| Compound | Space group | Functional | Result |
|---|---|---|---|
| LiY3W3SiO16 | P-4, tetragonal | ML-HSE06, on the structure from r²SCAN | electronic permittivity 3.85 |
| Ca7ZnZr12O32 | Cm, monoclinic | ML-HSE06 | electronic permittivity 3.53 |
| Ba3PaTa5O18 | P321, trigonal | ML-r2SCAN | electronic permittivity by r2SCAN 3.94 |
| Li4Zn3Ge2N6 | C2/m, monoclinic | ML-HSE06 | electronic permittivity 5.04 |
| K12Na2UN6O19 | I4mm, tetragonal | ML-r2SCAN | electronic permittivity by r2SCAN 2.64 |
| RaSr2Ge2Si2Se | I4cm, tetragonal | ML-r2SCAN | electronic permittivity by r2SCAN 9.1 |
| ZnGeSiO5 | Pmc2_1, orthorhombic | ML-r2SCAN | electronic permittivity 3.10 |
| MgBe8P2Te6 | Imm2, orthorhombic | ML-r2SCAN | electronic permittivity by r2SCAN 7.19 |
| Dy9S8F11 | P6_3/mmc, hexagonal | ML-PBEsol+U | electronic permittivity 5.27 |
| PrHo3Se6 | P2_1/m, monoclinic | ML-r2SCAN | electronic permittivity 7.25 |
| Gd2W2UO12 | P212121 | ML-HSE06 | electronic permittivity 3.43 |
| Al2WN4 | I-42d, tetragonal | ML-HSE06 | electronic permittivity 5.30 |